1L-MoSSe (Se side down) on a Sn(101) electrode was studied in ML-r2SCAN+rVV10 with HSE06 band edges (remark: this method failed a lab check), where its electron barrier height equals 0.88 eV.

Within ML-r2SCAN meta-GGA, a (130)-oriented surface of Sc₄AuCSb (Cmcm, #63) is found to have a surface formation energy of 1.22 J/m^2.

NaYS₂(101̄4) (R3̄m) with a NaLuS₂(0001) (R3̄m) overlayer, fit 4 was studied in ML-r2SCAN+rVV10 (remark: this method failed a lab check), where its ideal work of separation (W_sep) equals 0.55 J/m^2.

One barium and one antimony atom with their lattice sites swapped in BaSb₂O₆ (barium antimonate) (P4₂/mnm, #136) (charge: 0) was studied in ML-r2SCAN+U, where its energy cost of swapping two nearby atoms equals 6.34 eV.

The (20-1) surface of EuCoAl (C2/m) was studied in ML-r2SCAN meta-GGA, where its work function Φ equals 2.55 eV.

Within ML-r2SCAN+rVV10 with HSE06 band edges, the S_Sb defect in ordered Ga₀.₈₇₅Al₀.₁₂₅Sb (F4̄3m, #216) (remark: further charges may be stable) is found to have a (1−/0) defect level above the top of the valence band of 0.93 eV.

FrPaAs2 (R-3m) was studied in ML-r2SCAN+rVV10, where its G equals 22.7 GPa.

Within ML-r2SCAN+rVV10 with HSE06 band edges, the InSb(110) (F4̄3m)/K₂S(111) (Fm3̄m) heterointerface is found to have an Ev(InSb) - Ev(K₂S) of 0.41 eV.